Estimates, from a fitted model

# ML-estimated forbidden gap [electron volts]; ML-estimated maximum zone-centre phonon frequency [THz]; ML-estimated hardness [GPa]
FeSi2As2 | 0.56 14 7.3
La2Co2S2O3 | 1.5 17 4.9
AuP2 | 1.0 15 5.2
Hf2Pd3Pb2SeO15 | 1.6 24 6.1
Sr11Ta4Bi2O24 | 3.5 24 5.8
Ba3Gd2(PSe4)4 | 2.3 13 2.0
Cs2InN5O15 | 4.3 46 1.0
orthorhombic Ba2BiVO6 [No. 36] | 2.9 25 3.3
K2Nd2Ti2.99Zr0.01O10 | 3.4 25 7.0
Al2Ag2Bi2O3Cl8 | 2.9 23 1.5
orthorhombic Sn2SbS0.29Se1.71I3 [No. 63] | 1.5 7.4 0.78
AgMo0.35Na0.65F6 | 2.5 20 1.7
Cd2V6O17 | 2.2 29 5.8
Sn0.9Ge0.1Hg2Se4 | 1.0 7.4 1.1
Co2BaTeO6 | 2.4 22 5.8
Li1.02Mn0.96Cr0.04O2 | 2.0 20 6.0